Calculated results with some random noise added

monoclinic gallium(III) oxide, Li–F complex (Li(Ga)–F(O)) by approximate DFT-HSE06 -> (+/2+) level's depth below the conduction band minimum 3.77 eV
monoclinic hafnia (No. 14), vacancy–N complex (V(O)–N(O)) by approximate DFT-HSE06 -> association energy for (N(O)–V(O))²⁻ from N(O)⁻ + V(O)⁻ (positive means attraction) 0.15 eV
hexagonal boron nitride, vacancy–B complex (V(N)–B(N)) by approximate DFT-HSE06 (remark: B_N–v_N(-1) has rearranged away from the named sites) -> association energy for (B(N)–V(N))⁻ from B(N)⁻ + V(N)⁰ (positive means attraction) 2.19 eV
cubic indium(III) oxide, C–C complex (C(O)–C(O)) by approximate DFT-HSE06 (remark: a level of C_O–C_O may be missing) -> association energy for (C(O)–C(O))²⁺ from C(O)²⁺ + C(O)²⁺ + 2 e⁻ (positive means attraction) 5.48 eV
hafnon (hafnium silicate), vacancy–Si complex (V(Hf)–Si(Hf)) by approximate DFT-HSE06 -> (2-/-) level's depth below the conduction band minimum 6.42 eV
cubic zinc sulphide (ZnS) (No. 216), interstitial Zr diffusion, zinc-blende, +2 charge state by approximate DFT-HSE06 -> E_mig for 3D diffusion 0.83 eV
cubic carbon (C) (No. 227), C–P complex (Cᵢ–P(C)) by approximate DFT-HSE06 (remark: the host may rearrange around P_C–C_i(-1)) -> association energy for (P(C)–Cᵢ)⁻ from P(C)⁰ + Cᵢ⁻ (positive means attraction) 6.1 eV
Si3N4 (P63/m), Sn migration by the interstitial mechanism, β-phase, charge 0 by approximate DFT-r2SCAN -> migration energy along [0 0 1] 0.07 eV
wurtzite gallium nitride, Li–Cd complex (Li(Ga)–Cd(Ga)) by approximate DFT-HSE06 (remark: the host may rearrange around Cd_Ga–Li_Ga(+1)) -> association energy for EF at the VBM (positive means attraction) 1.41 eV
cubic indium phosphide (InP) (No. 216), interstitial Pt diffusion, zinc-blende, +1 charge state, unpaired electrons: 1 by approximate DFT-HSE06 -> E_mig for 3D diffusion 1.12 eV
monoclinic HZO (HfZrO₄) (No. 7), Y–W complex (Y(Zr)–W(Hf)), an ordered alloy by approximate DFT-HSE06 (remark: some electrons of W_Hf–Y_Zr(-4) may be the host's own) -> (4-/3-) level relative to the valence band maximum 5.03 eV
ZnTe (F-43m), Cd migration by the vacancy mechanism, zinc-blende, on Zn's site, paired with a vacancy of Zn, charge -2 by approximate DFT-HSE06 -> E_mig for 3D diffusion 1.03 eV
silicon-I, Co–Sn complex (Coᵢ–Sn(Si)) by approximate DFT-HSE06 -> association energy for neutral defects (positive means attraction) 0.02 eV
orthorhombic disilicon dinitride oxide (Si₂N₂O) (No. 36), vacancy–B complex (V(N)–B(Si)) by approximate DFT-HSE06 (remark: B_Si–v_N can rearrange into a lower defect; v_N(0) can rearrange into a lower defect; v_N can rearrange into a lower defect) -> association energy for neutral defects (positive means attraction) 4.7 eV
2H-aluminum nitride, H–Y complex (Hᵢ–Y(Al)) by approximate DFT-HSE06 -> association energy for (Y(Al)–Hᵢ)⁻ from Y(Al)⁰ + Hᵢ⁻ (positive means attraction) 0.66 eV
cubic molybdenum (Mo) (No. 229), interstitial B diffusion, bcc by approximate DFT-r2SCAN -> E_mig for 3D diffusion 1.37 eV
trigonal lanthana (La₂O₃) (No. 164), interstitial Sb diffusion, hexagonal, -1 charge state by approximate DFT-r2SCAN -> energy barrier for migration within the (0 0 1) plane 0 eV
monoclinic ZrO2 (P21/c), Cl on O's site next to La on Zr's site by approximate DFT-HSE06 -> association energy for neutral defects (positive means attraction) 4.6 eV
InGaZnO4 (P2/m), Zn on Ga's site next to a vacancy of In, an ordered alloy by approximate DFT-HSE06 (remark: Zn_Ga–v_In(-4) can rearrange into a lower defect; Zn_Ga–v_In(-4) may not be converged; Zn_Ga–v_In can rearrange into a lower defect) -> (4-/3-) level relative to the valence band maximum 1.8 eV
SiC (P63mc), P migration by the vacancy mechanism, 4H, on Si's site, paired with a vacancy of Si, charge +1 by approximate DFT-r2SCAN (remark: The program warned of excitonic_instability at the lowest form or on the highest hop, so an electronic state may not be the lowest; At the highest saddle the closed shell isn't the lowest electronic state; If the spin changes on the way, to 2 unpaired electrons, the barrier in r2SCAN could be as low as 5.53 eV; If the spin changes on the way, to 2 unpaired electrons, the barrier in HSE06 could be as low as 6.24 eV) -> energy barrier for migration within the (0 0 1) plane 6.22 eV
zinc-blende GaAs (F-43m), As on Ga's site next to a vacancy of Ga by approximate DFT-HSE06 (remark: As_Ga–v_Ga can rearrange into a lower defect) -> (-/0) level relative to the valence band maximum 0.41 eV
zinc-blende cadmium telluride (No. 216), P–Na complex (P(Te)–Na(Cd)) by approximate DFT-HSE06 -> (2-/-) level relative to the valence band maximum 1.19 eV
cubic zinc selenide, vacancy–N complex (V(Se)–N(Se)) by approximate DFT-HSE06 -> association energy for neutral defects (positive means attraction) 1.16 eV
B4 zinc oxide, vacancy–Li complex (V(Zn)–Li(Zn)) by approximate DFT-HSE06 (remark: Li_Zn probably holds its hole too weakly here) -> association energy for (Li(Zn)–V(Zn))²⁻ from Li(Zn)⁻ + V(Zn)⁻ (positive means attraction) 0.23 eV